Estimated by a model fitted to DFT

When Be on the Hf site paired with Ba on the Hf site (BeHf–BaHf) in m-HfO2 is calculated with ML-estimated HSE06, the pairing energy ((Ba_Hf–Be_Hf)⁻² formed from Ba_Hf⁰ + Be_Hf⁻², > 0 is attractive) is 2.5 eV.

When an interstitial O atom paired with Ba on the B site (O_i–Ba_B) in h-BN (#194) is calculated with ML-HSE06, the pairing energy ((Ba_B–O_i)⁺¹ formed from Ba_B⁺¹ + O_i⁰, > 0 is attractive) is 2.28 eV.

When B on Ga's site next to Se on O's site in beta-Ga2O3 (C2/m) is calculated with ML-predicted HSE06, the pairing energy ((B_Ga–Se_O)⁺² formed from B_Ga⁰ + Se_O⁺², > 0 is attractive) is 1.14 eV.

When Zn on the Al site paired with Sc on the Al site (ZnAl–ScAl) in theta-Al2O3 (#12) is calculated with ML-estimated HSE06, the pairing energy (Fermi energy at the conduction band edge, > 0 is attractive) is 0.07 eV.